Machine-learning estimates for real and hypothetical materials:

Q: What does ML-HSE06 hybrid DFT give for BiScWO6 (P-31c)?
A: The high-frequency dielectric constant is 5.29.

Q: What does ML-r2SCAN and r2SCAN+rVV10 give for Li7BiTe2 (I4/mmm)?
A: The high-frequency dielectric constant is 6.60.

Q: What does ML-r2SCAN+U+rVV10 and HSE06 give for PdBr4 (P2_1/c)?
A: The high-frequency dielectric constant is 7.53.

Task: estimate the ML-HSE06 hybrid DFT result for KSb4F13 (I-4).
Answer: high-frequency dielectric constant 2.53

Q: What does ML-r2SCAN meta-GGA give for NaHS3 (P2_1)?
A: The high-frequency dielectric constant ε_∞ (r2SCAN) is 3.90.

Task: estimate the ML-HSE06 hybrid DFT result for CaTa2O6 (calcium metatantalate) (Pbcn).
Answer: high-frequency dielectric constant 3.85

Q: What does ML-HSE06 hybrid DFT give for Ca7TaSi2N9 (P2_1/m)?
A: The high-frequency dielectric constant is 4.86.

Q: What does ML-r2SCAN meta-GGA give for Cs2Mg6In9Ag3Sb4Te16 (Pmma)?
A: The high-frequency dielectric constant ε_∞ (r2SCAN) is 9.4.